Surrogate-model predictions

With ML-HSE06, we obtain for the nearest-neighbour configuration of interstitial Li and Li at an interstitial site in 4H-SiC (remark: shallow levels aren't counted) a transition level above valence band (+2/0) of 2.33 eV.

With estimated HSE06, we obtain for one W atom in place of a host Hf atom and Ta substituting for Hf side by side in monoclinic HfO2 a binding energy (positive if they attract) (between neutral defects) of 0.11 eV.

With estimated r2SCAN, we obtain for diffusing Mo interstitials with charge 0 in Sc2O3 in Ia-3 (bixbyite) a long-range migration barrier of 1.76 eV.

Calculations on Na on Al's site next to Si on O's site in alpha-Al2O3 in R-3c with ML-HSE06 (remark: shallow levels aren't counted) yield a ε(+4/+3) measured down from the conduction band edge of 5.99 eV.

With ML-HSE06, we obtain for the V_Si defect immediately neighbouring Al at a site normally held by Si in α-quartz SiO2 a binding energy for Al_Si(-1) + v_Si(-3) → Al_Si–v_Si(-4) of -1.33 eV.

With ML-predicted HSE06, we obtain for a B_Ga substitution paired with an extra, interstitial oxygen atom in β-Ga2O3 (remark: shallow levels aren't counted) a ε(+2/+1) above the valence band maximum of 0.6 eV.

Calculations on substitutional Be on the In site and an interstitial N atom side by side in bixbyite In2O3 in Ia-3 with ML-HSE06 (remark: shallow levels aren't counted) yield a transition level above valence band (+2/+1) of 1.16 eV.

Calculations on the V_O-Mn_i complex in monoclinic ZrO2 with ML-estimated HSE06 yield a binding energy of the pair in charge state -2 of 0.96 eV.